Rough figures, taken from calculations and perturbed at random.

At the approximate r²SCAN level, the segregation energy at the deepest site for the Co(Bi) alloy at 850 K is about -1.6 eV.
Estimated segregation energy (from the interior of Si) for Pb in place of Ge or Si at the interface of Ge on Si(001) (0.84×10¹⁴ per cm²) (approximate r²SCAN): about 0.00 eV.
Result for the Mo(Tc) alloy at 400 K, approximate r²SCAN level, free energy of segregation to grain boundaries: about -0.72 eV.
Within the approximate r²SCAN+rVV10 with HSE06 band edges approximation, the hole barrier from the lower sheet into the upper for a WSTe/HfSeS van der Waals heterostructure (remark: unreliable, as it has next to no gap; this method failed a lab check: barrier for holes) takes the value about -1.3 eV.
The electron barrier from the first layer into the second that approximate HSE06 + SOC assigns to the junction between In0.375Ga0.625As and In0.0625Al0.9375As0.625Sb0.375, strained to InP (001) is about 0.84 eV.
Method: approximate r²SCAN+rVV10 with HSE06 band edges; property: electron barrier; structure: KPrS2 (10-14) (R-3m) covered by CoGa (110) (Pm-3m) (remark: this method failed a lab check: a barrier's change between two metals on one substrate; 4f levels left out); value: about 0.57 eV.
